Values estimated by a neural network for materials that may not exist

Ba2InSi in Amm2 | ML-r2SCAN meta-GGA | formation energy from the elements: -0.51 eV/atom
Zn4O3 in Pmm2 | ML-r2SCAN meta-GGA | formation energy from the elements: -1.34 eV/atom
RhAu2Zn3 in P4/mmm | ML-r2SCAN meta-GGA | formation energy from the elements: -0.33 eV/atom
InTi4C2 in R-3m | ML-r2SCAN meta-GGA | formation energy from the elements: -0.74 eV/atom